Estimated by a model fitted to DFT

The B–Cl complex (BC–ClSi) in 4H-silicon carbide (P6_3mc) was studied in ML-predicted HSE06, where its binding energy (positive if they attract) (B_C(-1) + Cl_Si(+3) → B_C–Cl_Si(+2)) equals 2.93 eV.

Within estimated HSE06, Sc on Al's site next to interstitial C in α-Al2O3 (R-3c) is found to have a binding energy (positive if they attract) (Sc_Al(0) + C_i(+4) → Sc_Al–C_i(+4)) of 0.33 eV.

The Sn–Cl complex (Sn_{In}–Cl_{i}) in indium phosphide was studied in ML-predicted HSE06, where its binding energy (positive if they attract) (Fermi level at the conduction band's bottom) equals 0.48 eV.

The W–Cl complex (W_{Si}–Cl_{i}) in silicon was studied in ML-predicted HSE06, where its binding energy (positive if they attract) (Fermi level at mid-gap) equals 0.7 eV.

Within surrogate HSE06, the Ti–C complex (Ti_{In}–C_{i}) in c-indium oxide is found to have a binding energy (positive if they attract) (between neutral defects) of 0.64 eV.

The As–F complex (As_{O}–F_{i}) in monoclinic hafnium oxide (P2_1/c) was studied in ML-predicted HSE06, where its binding energy (positive if they attract) (As_O(+5) + F_i(-1) → As_O–F_i(+4)) equals 2.61 eV.

The Y–Li complex (Y_{Ga}–Li_{i}) in gallium nitride was studied in estimated HSE06, where its binding energy (positive if they attract) (between neutral defects) equals 0.11 eV.